Estimates from a network trained on simulations for possibly hypothetical materials (not first-principles results):

ML-DFT (r2SCAN) run on amorphous Si91Sr9 oxynitride with 17% N (remark: a learned potential made the glass) finished: static dielectric constant = 5.5
ML-DFT (r2SCAN) run on amorphous Si80Ca12H8 at 2.302 g/cm³ (remark: a learned potential made the glass) finished: static dielectric constant = 16
ML-DFT (r2SCAN) run on amorphous Sn0.54Ta0.26Te0.2 (remark: a learned potential made the glass) finished: static dielectric constant = 25
ML-DFT (r2SCAN) run on amorphous Zr0.29Sb0.23Se0.48 (remark: a learned potential made the glass) finished: static dielectric constant = 25